AgMg (110)/TiO2-ended SrTiO<sub>3</sub> (001) was studied in ML-r2SCAN+rVV10 with HSE06 band edges, where its electron Schottky barrier equals 0.06 eV.
Within ML-r2SCAN+rVV10 with HSE06 band edges, Pd (001)/YPO<sub>4</sub> (100) is found to have an electron Schottky barrier of 4.22 eV.
Ni (111)/CdF<sub>2</sub> (111) was studied in ML-r2SCAN+rVV10 with HSE06 band edges, where its electron Schottky barrier equals 0.55 eV.
Within ML-r2SCAN+rVV10 with HSE06 band edges, Mo (110)/La-ended La<sub>2</sub>SiO<sub>5</sub> (010) is found to have an electron Schottky barrier of 1.98 eV.
Au (111)/Hf-ended SrHfO<sub>3</sub> (101) was studied in ML-r2SCAN+rVV10 with HSE06 band edges, where its electron Schottky barrier equals 3.32 eV.
Ir (001)/corundum-type Ga<sub>2</sub>O<sub>3</sub> (11−20) was studied in ML-r2SCAN+rVV10 with HSE06 band edges, where its electron Schottky barrier equals 1.16 eV.
Within ML-r2SCAN+rVV10 with HSE06 band edges, Cu3Au(111) on KBr(110) (rock salt structure) is found to have an electron Schottky barrier of 2.47 eV.
Within ML-r2SCAN+rVV10 with HSE06 band edges, Nb (110)/SnO<sub>2</sub> (100) is found to have an electron Schottky barrier of -0.53 eV.